Output of a DFT surrogate for real and hypothetical materials (not calculations)

## tetragonal GeK2Se4Zn (I-42m, tetragonal)
ML-r²SCAN+rVV10 shifted to the HSE06 gap results
refractive index n (λ = 589 nm): 2.5

## KZnAl3P4 (R3m)
ML-DFT (PBEsol) results
estimated minimum direct band gap: 1.5 eV